Properties predicted by machine learning for real and hypothetical materials (not simulated directly).

Calculations on HfCuAu2 (Pmmn) with ML-r²SCAN+rVV10 yield a shear modulus of 48.3 GPa.
With ML-r²SCAN, we obtain for La2Fe2Ge (C2/c) a shear modulus of 23.6 GPa.
Calculations on Tl3(B12H12)I (R-3m) with ML-r²SCAN yield a shear modulus of 7.2 GPa.
Calculations on ScZrTa3C5 (R3m) with ML-r²SCAN yield a shear modulus of 208 GPa.